Calculated results with some random noise added

{"formula": "wurtzite GaN", "case": "As_N-Ca_Ga complex", "xc": "approximate HSE06", "remark": "As_N–Ca_Ga can rearrange into a lower defect", "binding energy (positive if they attract) (between neutral defects) [eV]": 0.01}
{"formula": "theta-Al2O3", "sg": "C2/m", "case": "nitrogen at an oxygen site paired with a missing oxygen atom", "xc": "approximate HSE06", "complex binding energy for total charge +1 [eV]": 1.53}
{"formula": "Hf0.5Zr0.5O2 in hafnia's polar orthorhombic form, with Hf and Zr in alternate (001) planes", "case": "Al_Hf-V_O pair", "xc": "approximate HSE06", "fixed-charge binding energy (q = -1) [eV]": 0.28}
{"formula": "HfO2", "sg": "Pca21", "case": "first-neighbour pair formed by the V_O defect and Ti on the Hf sublattice", "xc": "approximate HSE06", "stabilization energy of the pair in Ti_Hf(0) + v_O(+2) → Ti_Hf–v_O(+2) [eV]": 0.85}